Please note that all values here are machine-learned estimates of the indicated method's results, not actual calculations or measurements. Some random noise has been added.

Using estimated HSE06, we find that the pairwise binding energy for H on a host lattice site and Re on the Ge sublattice in adjacent positions in the Ge lattice (remark: all defects neutral) is 1.6 eV.
In the case of a vacancy decorated with one Te and two In on adjacent substitutional sites in Si, the overall cluster binding energy (all species neutral, positive when more stable than the fully separated parts) from estimated HSE06 is 6.2 eV.
Property: separation energy per unit area (after relaxation, impurity kept on the side that minimizes the energy); system: rhombohedral perovskite-type LaAlO3(10-14) covered first with Zr at an areal density of 6.2 nm^-2 and then with Mo(110) (remark: not checked against measurements); estimated r2SCAN value: 1.48 J/m².
Estimated HSE06 | one Sr atom in place of a host Si atom paired with the Sr-on-Si substitution at nearest-neighbour distance in SiGe, ordered as zinc blende (the real alloy is random) | pairing energy (isolated neutral defects minus neutral pair, positive if bound) | 1.07 eV
Estimated r2SCAN puts the film-substrate work of separation (including relaxation, with the impurity remaining on the surface where it is more stable) for Cu(111) on MnP-type NiGe(011) with P impurities at 2.8e14 cm⁻² trapped beneath the film (remark: not checked against measurements) at about 1.84 J/m².
Estimated work of adhesion (energy per area to part the interface into relaxed surfaces, leaving the impurity where the energy is lower) for a layer of In(101) on a substrate of sinoite-type Si2N2O(010) with Mg at a dose of 1.3e15 cm^-2 sandwiched between them (remark: this method failed its lab check) (estimated r2SCAN+rVV10): about 1.6 J/m².
We consider BaO-ended BaSnO3(001) (cubic perovskite structure) coated with Ir(111), with 1/4 ML of O at the boundary (remark: not checked against measurements), for which the estimated r2SCAN interfacial work of separation (both surfaces relaxed, impurity retained by the one that binds it more strongly) is 0.5 J/m2.
The predicted defect binding energy (pair and separate parts all uncharged, positive means bound) for a complex of an extra Au atom between lattice sites and In on the Si sublattice at nearest-neighbour separation in Si, using estimated HSE06, is 1.2 eV.
When a single Zr interstitial at the interface of HfGe2 on Si(001) (remark: an idealized interface) is treated with estimated r2SCAN, the segregation energy (minimum dopant energy over interface sites minus its energy within the semiconductor) is -2.2 eV.
Our estimated HSE06 estimate of the neutral-pair binding energy (positive when the pair is more stable than its separate neutral parts) for the 1NN complex of Hf at a site normally held by Ga with a single Cl interstitial in zinc-blende GaAs is 1.8 eV.
